Machine-learning estimates, not calculations

Q: What does surrogate r2SCAN+rVV10 give for Pm-3m NbO(110) on Pbcn CaB2O4(001) (remark: this method failed a lab check: work of separation)?
A: The work of separation is 1.19 J/m^2.

Q: What does surrogate r2SCAN+rVV10 give for K2S (110) (Fm-3m) deposited on LaSeF (0001) (P63/mmc)?
A: The work of separation is 0.9 J/m^2.

Task: estimate the surrogate r2SCAN+rVV10 result for BaAu2P4 (001) (Fddd) deposited on BN (0001) (P63/mmc).
Answer: work of separation 0.3 J/m^2

Q: What does surrogate r2SCAN+rVV10 give for CuAu (110) (P4/mmm) deposited on NbO (100) (Pm-3m)?
A: The work of separation is 3.22 J/m^2.

Task: estimate the surrogate r2SCAN+rVV10 result for Li2PdO2 (011) (Immm) deposited on AlTaO4 (001) (Pbcn).
Answer: work of separation 0.64 J/m^2

Q: What does surrogate r2SCAN+rVV10 give for MoO2 (001) (P42/mnm) deposited on Ni (110) (Fm-3m)?
A: The work of separation is 2.2 J/m^2.

Q: What does surrogate r2SCAN+rVV10 give for NbAu2 (10-10) (P6/mmm) deposited on HfIr3 (100) (Pm-3m)?
A: The work of separation is 6.47 J/m^2.

Q: What does surrogate r2SCAN+rVV10 give for Mo2GaC (0001) (P63/mmc) deposited on PrH2 (110) (Fm-3m)?
A: The work of separation is 2.68 J/m^2.